These calculated values have been blurred a little, so none is exact.

For a Ni–Bi defect pair (Ni_i–Bi_Si) in elemental silicon (Si), the pair binding energy for EF at midgap (> 0 is attractive) at the approximate HSE06 hybrid DFT level of theory is -0.76 eV.
Density functional theory with approximate r2SCAN meta-GGA puts the (+2/0) CTL above the VBM for a H–Si defect pair (H_i–Si_Y) in C-type yttrium(III) oxide at 2.65 eV.
For the ΔE_seg per defect of the Ir Σ5(310) grain boundary with P at interstitial site 1, approximate r2SCAN (VASP, on a learned potential's structure, cutoff ev: 450, mesh ang: 32) yields -2.63 eV.
Approximate r2SCAN+rVV10 with HSE06 band edges predicts the VBO (BaMg2P2 − PbTiO3) for BaMg2P2 (0001) [P-3m1]/PbTiO3 (110) [Pm-3m] to be about 1.07 eV.
Within the approximate r2SCAN meta-GGA approximation, the (0 0 1) in-plane migration barrier for interstitial Co diffusion in gallium(III) nitride (GaN) (doubly positive, unpaired electrons: 3) takes the value about 1.34 eV.
The pair binding energy for neutral pair from neutral constituents (> 0 is attractive) for a N–As defect pair (N_As–As_Ga) in gallium(III) arsenide (GaAs), according to approximate HSE06 hybrid DFT, is about 0.89 eV.
Next is Ti2AlC (0001) [P63/mmc] on a WSe2 (0001) [P63/mmc] substrate (remark: this method failed a lab check: work of separation), where approximate r2SCAN+rVV10 puts the work of separation per unit area at about 2.0 J m⁻².
